formula, symmetry, method, remark, result
Na5WSbSe8, Fdd2, ML-r2SCAN+rVV10, -, conduction-band effective mass 1.84 m_0
1L Sb2Te3/Cd(0001), -, ML-r2SCAN+rVV10, -, unrelaxed work of separation W_sep 0.49 J/m2
CoB2O4, I-4, "ML-r2SCAN+U, with HSE06's ε∞", -, static εr 8.3
CsYFeS3, I4/mmm, ML-r2SCAN+U, without LO-TO splitting, top zone-centre optical mode 334 cm⁻¹